Estimates, from a fitted model

# ML-estimated bulk modulus [GPa]; ML-estimated thermal conductivity κ [W/(cm K)]
AlTlTe2 = 23.0, 0.0061
SeMoO4 = 39.4, 0.0253
CaIn2FeC2O9 = 117, 0.0257
Tl0.7Si0.3 = 36.5, 0.101
Sb2Pt3S8 = 33.6, 0.0489
KBa2Br5 = 21.0, 0.0073
Be3As2 = 83, 0.162
EuPt0.3Pd2.7B0.48 = 136, 0.139
Zn0.94Mg0.06Te = 49.5, 0.062
Na2Zn2N6H4O14 = 25.8, 0.0125
MnCdSb = 43.2, 0.0203
Gd5C3 (P63/mcm) = 61, 0.0493
SiPO3 = 24.5, 0.085
Al2V6Cr3I3O21 = 57, 0.0274
Se9As4 = 15.2, 0.0154
Nd0.04Ho1.96O3 = 149, 0.067
NaCa7Ti3O12F3 = 104, 0.0224
Y3S2F21 = 22.7, 0.0121
Y2.4La0.6Ga5O12 = 169, 0.0480
Pd4Os = 220, 0.424
Cs0.83Fe1.6684Cr0.0516Se2 = 21.1, 0.0118
Na2MnSeO4F3 = 43.1, 0.0144
Hf3TaPt8 = 228, 0.136
LiHoCr4O8 = 184, 0.0370